Formula  Functional  Remark  Valence offset (film less substrate) [eV]
CdTe(110) with an YI3(0001) overlayer  ML-r²SCAN+rVV10 with HSE06 band edges  -  -1.40
Se(10-10) with a CuBr(110) overlayer  ML-r²SCAN+rVV10 with HSE06 band edges  -  0.23
Ca4Al6O13(100) with an In4Se3(100) overlayer  ML-r²SCAN+rVV10 with HSE06 band edges  -  2.90
InSbS3(001) with a SiB3(100) overlayer  ML-r²SCAN+rVV10 with HSE06 band edges  -  0.33
Sc4C3(110) with a CaF2(110) overlayer, coincidence cell 2  ML-r²SCAN+rVV10 with HSE06 band edges  -  -7.10
ZnTiO3(0001) with a Cs2HgO2(110) overlayer  ML-r²SCAN+rVV10 with HSE06 band edges  -  1.07
I-42d SiO2(101) on Pnma PbBi2S4(100)  ML-r²SCAN+rVV10 with HSE06 band edges  -  -3.40
MgS(100) with a RbSmSe2(11-20) overlayer  ML-r²SCAN+rVV10 with HSE06 band edges  4f levels left out  0.72
ZrCoBi(100) with a FeGa3(001) overlayer  ML-r²SCAN+rVV10 with HSE06 band edges  -  0.31
KPrO2(10-14) with an AlAs(100) overlayer  ML-r²SCAN+rVV10 with HSE06 band edges  4f levels left out  2.55
Mg2SiO4(101) with a Bi12GeO20(100) overlayer  ML-r²SCAN+rVV10 with HSE06 band edges  -  0.67
LaYO3(100) with a Bi2In4S9(100) overlayer  ML-r²SCAN+rVV10 with HSE06 band edges  -  0.72
Cu3AsS4(010) with a hexagonal ZnS(10-10) [4H polytype] overlayer  ML-r²SCAN+rVV10 with HSE06 band edges  -  -0.98
Tm2O2S(0001) with a BaO(100) overlayer  ML-r²SCAN+rVV10 with HSE06 band edges  4f levels left out  -0.15
tetragonal BaTiO3(100) with an AgLaOS(001) overlayer  ML-r²SCAN+rVV10 with HSE06 band edges  -  1.59
I4/mmm Na2HgO2(001) on C2/m Ga2O3(100)  ML-r²SCAN+rVV10 with HSE06 band edges  -  1.72
SrSe(100) with a CeO2(111) overlayer  ML-r²SCAN+rVV10 with HSE06 band edges  -  -2.09
AgAlSe2(103) with an InPO4(010) overlayer  ML-r²SCAN+rVV10 with HSE06 band edges  -  -2.60
B6As(0001) with a BaTiF6(11-20) overlayer  ML-r²SCAN+rVV10 with HSE06 band edges  -  -4.58
NaInSe2(10-14) with a cubic PbTiO3(110) overlayer  ML-r²SCAN+rVV10 with HSE06 band edges  -  -0.99
F-43m AlSb(110) on P21/m HfS3(001)  ML-r²SCAN+rVV10 with HSE06 band edges  -  1.33
Fm-3m RbF(100) on P3221 SiO2(10-10)  ML-r²SCAN+rVV10 with HSE06 band edges  -  0.14
Y6WO12(11-20) with a Sb2S3(100) overlayer  ML-r²SCAN+rVV10 with HSE06 band edges  -  1.04
HfS3(001) with an As2Se3(010) overlayer  ML-r²SCAN+rVV10 with HSE06 band edges  -  0.98